Surrogate-model predictions

compound, symmetry, case, method, result
4H-SiC, "P63mc, hexagonal", As_C-F_C associate, ML-HSE06, binding energy (positive if they attract) (As_C(+1) + F_C(+1) → As_C–F_C(+2)) 0.61 eV
monoclinic Ga2O3, -, Ga_i-Na_i associate, ML-predicted HSE06, binding energy (positive if they attract) (between neutral defects) -0.08 eV
monoclinic ZrO2, P21/c, Fe on Zr's site next to Re on Zr's site, ML-predicted HSE06, binding energy (positive if they attract) (between neutral defects) 2.87 eV
monoclinic HfO2, -, Lu_Hf-O_i associate, surrogate HSE06, binding energy (positive if they attract) (Lu_Hf(-1) + O_i(+2) → Lu_Hf–O_i(+1)) 0.91 eV
zinc-blende GaAs, F-43m, Mg on Ga's site next to interstitial Be, surrogate HSE06, binding energy (positive if they attract) (between neutral defects) 1.63 eV
θ-Al2O3, "C2/m, monoclinic", V_O-Ni_i associate, ML-HSE06, binding energy (positive if they attract) (v_O(+2) + Ni_i(+2) → v_O–Ni_i(+4)) -1.71 eV
wurtzite AlN, "P63mc, hexagonal", Fe_Al-V_N associate, ML-estimated HSE06, binding energy (positive if they attract) (between neutral defects) 2.61 eV
alpha-GaN, -, Ag_Ga-V_N associate, ML-estimated HSE06, binding energy (positive if they attract) (between neutral defects) 4.43 eV
2H-MoS2, P63/mmc, Lu on Mo's site next to interstitial O, ML-estimated HSE06, binding energy (positive if they attract) (Lu_Mo(-1) + O_i(0) → Lu_Mo–O_i(-1)) 0.3 eV
tetragonal rutile SnO2, -, Be_Sn-Be_i associate, surrogate HSE06, binding energy (positive if they attract) (between neutral defects) 6.25 eV
diamond cubic Si, "Fd-3m, cubic", Ge_Si-Pd_Si associate, surrogate HSE06, binding energy (positive if they attract) (Ge_Si(0) + Pd_Si(0) → Ge_Si–Pd_Si(0)) 0.1 eV
MgO, "Fm-3m, cubic", F_O-Te_O associate, estimated HSE06, binding energy (positive if they attract) (F_O(+1) + Te_O(0) → F_O–Te_O(+1)) 0.32 eV
wurtzite BeO, "P63mc, hexagonal", Sr_Be-O_i associate, surrogate HSE06, binding energy (positive if they attract) (Sr_Be(0) + O_i(0) → Sr_Be–O_i(0)) 1.09 eV
α-quartz SiO2, P3221, P on Si's site next to interstitial Na, ML-predicted HSE06, binding energy (positive if they attract) (P_Si(-1) + Na_i(-1) → P_Si–Na_i(-2)) 0.53 eV
Si2N2O, Cmc21, vacancy of N next to a vacancy of O, ML-HSE06, binding energy (positive if they attract) (between neutral defects) 0.64 eV
hexagonal La2O3, P-3m1, Al on La's site next to interstitial Ni, ML-estimated HSE06, binding energy (positive if they attract) (Al_La(-1) + Ni_i(0) → Al_La–Ni_i(-1)) 0.71 eV
rhombohedral LaAlO3, "R-3c, rhombohedral", Ca_La-Mo_Al associate, ML-predicted HSE06, binding energy (positive if they attract) (between neutral defects) 4.03 eV
c-BN, -, C_B-Mg_B associate, ML-HSE06, binding energy (positive if they attract) (Fermi level at mid-gap) 1.15 eV
bixbyite Sc2O3, -, K_Sc-C_i associate, ML-estimated HSE06, binding energy (positive if they attract) (K_Sc(-2) + C_i(-2) → K_Sc–C_i(-4)) -0.79 eV
zincite (ZnO), -, Sr_Zn-Mn_i associate, ML-estimated HSE06, binding energy (positive if they attract) (Sr_Zn(0) + Mn_i(+2) → Sr_Zn–Mn_i(+2)) 0.1 eV
zinc-blende AlAs, -, Li_Al-Cu_i associate, ML-HSE06, binding energy (positive if they attract) (Fermi level at mid-gap) 1.21 eV
ordered Hf0.5Zr0.5O2, "Pc, monoclinic", "Sr_Zr-O_i associate, alloy with ordered site occupancy", ML-HSE06, binding energy (positive if they attract) (between neutral defects) 1.43 eV
bixbyite In2O3, "Ia-3, cubic", Ca_In-Zn_In associate, ML-HSE06, binding energy (positive if they attract) (Fermi level at mid-gap) -0.09 eV
2H-WS2, -, Mo_W-Se_S associate, ML-HSE06, binding energy (positive if they attract) (Mo_W(0) + Se_S(0) → Mo_W–Se_S(0)) -0.1 eV